Within ML-r2SCAN+rVV10, rhombohedral CaZrAs2 (R-3m) is found to have an imaginary part of the dielectric constant due to interband transitions at 5 eV of 10.2.
orthorhombic CuRhB3 (Cmcm) was studied in ML-DFT (r2SCAN), where its imaginary part of the dielectric constant due to interband transitions at 5 eV equals 8.9.
Within ML-DFT (r2SCAN), tetragonal SrNi2AsP (I4mm) is found to have an imaginary part of the dielectric constant due to interband transitions at 5 eV of 7.10.
Within ML-DFT (r2SCAN), orthorhombic TaMo3 (Immm) is found to have an imaginary part of the dielectric constant due to interband transitions at 5 eV of 19.5.
Within ML-DFT (r2SCAN), tetragonal Y3Nb2As2N4 (I4/mmm) is found to have an imaginary part of the dielectric constant due to interband transitions at 5 eV of 8.7.
Within ML-DFT (r2SCAN), hexagonal La5YSn3 (P63/mcm) is found to have an imaginary part of the dielectric constant due to interband transitions at 5 eV of 8.13.
Within ML-DFT (r2SCAN), tetragonal NiIr11Ru2Au6 (I4mm) is found to have an imaginary part of the dielectric constant due to interband transitions at 5 eV of 5.58.
Within ML-DFT (r2SCAN), rhombohedral BaZr4Si4Pd2 (R3) is found to have an imaginary part of the dielectric constant due to interband transitions at 5 eV of 9.0.
tetragonal Co4Pd3Pt3CN (I4mm) was studied in ML-DFT (r2SCAN), where its imaginary part of the dielectric constant due to interband transitions at 5 eV equals 6.69.
Within ML-DFT (r2SCAN), NbMoCu2P4 (P-6m2) is found to have an imaginary part of the dielectric constant due to interband transitions at 5 eV of 12.9.
La2Ru2Zn2As (C2/m) was studied in ML-DFT (r2SCAN), where its imaginary part of the dielectric constant due to interband transitions at 5 eV equals 7.43.
Within ML-r2SCAN+rVV10, rhombohedral Ba2CuAl (R3m) is found to have an imaginary part of the dielectric constant due to interband transitions at 5 eV of 3.04.
monoclinic Sr3La4AuO5 (C2/m) was studied in ML-DFT (r2SCAN), where its imaginary part of the dielectric constant due to interband transitions at 5 eV equals 2.67.
Within ML-DFT (r2SCAN), monoclinic Mn2Ni15Ag6Ge (Pm) is found to have an imaginary part of the dielectric constant due to interband transitions at 5 eV of 5.84.
tetragonal Nb2Ni9Ag (P4/mmm) was studied in ML-DFT (r2SCAN), where its imaginary part of the dielectric constant due to interband transitions at 5 eV equals 6.88.
Within ML-DFT (r2SCAN), orthorhombic CaMg2Al6 (Immm) is found to have an imaginary part of the dielectric constant due to interband transitions at 5 eV of 2.92.